Surrogate-model predictions

Within ML-estimated r2SCAN+rVV10, orthorhombic ZrPtGe (001) grown on orthorhombic AgCuS (100) (remark: this method failed a lab check: work of separation) is found to have a work of separation of 2 J/m².
Within ML-estimated r2SCAN+rVV10, tetragonal WB (001) grown on tetragonal CdSnAs2 (100) (remark: this method failed a lab check: work of separation) is found to have a work of separation of 1.65 J/m².
Within ML-estimated r2SCAN+rVV10, orthorhombic NiGe (101) grown on orthorhombic YGe (010) is found to have a work of separation of 2.62 J/m².
P63/mmc AuSn(0001) on P63/mmc TaS2(0001) was studied in ML-estimated r2SCAN+rVV10, where its work of separation equals 0.93 J/m².